Estimates, from a fitted model

Columns: ML-estimated a-axis lattice constant [ångströms]; ML-estimated shear modulus μ [gigapascals]; ML-estimated thermal conductivity [W/mK]; ML-estimated atomic volume [Å³]; ML-estimated bulk modulus [GPa]
P4/mmm SrMnPd5 4.627 48 28.6 17.28 121
Fm-3m Cu2InMg 6.39 38 109 15.64 84
R-3c SmAu3O7 7.75 44 4.44 13.70 115
I4/mmm SrFe2As1.95P0.05 3.943 34 2.55 18.98 65
I4/mmm Cs2Pd(IF2)2 6.45 7.5 0.80 26.9 16.6
I4/mmm K0.63Sr0.37Sn2As2 4.378 21 3.07 28.0 39.9
Fm-3c CaAl13 9.88 34 52 18.45 71
I-42d CuIn0.71Zn0.29Se2 5.757 23 2.95 23.4 59